Calculated results with some random noise added

β-Ga2O3, nitrogen interstitial migration, q = +3 / approximate r²SCAN / migration barrier (along [0 1 0]): 0.24 eV
ferroelectric orthorhombic HfO2, zirconium-scandium pair (Zr(Hf)–Sc(Hf)) / approximate HSE06 (remark: the host may rearrange around Sc_Hf(+1)) / binding energy (positive if they attract) (Sc_Hf(+1) + Zr_Hf(0) → Sc_Hf–Zr_Hf(+1)): 0.06 eV
4H-SiC, nitrogen-oxygen pair (N(i)–O(C)) / approximate HSE06 (remark: O_C–N_i(0) can rearrange into a lower defect; O_C–N_i can rearrange into a lower defect; N_i can rearrange into a lower defect) / binding energy (positive if they attract) (between neutral defects): 3.56 eV
C (Fd-3m), vacancy-vacancy pair (v(C)–v(C)) / approximate HSE06 / transition level above valence band (0/-1): 1.83 eV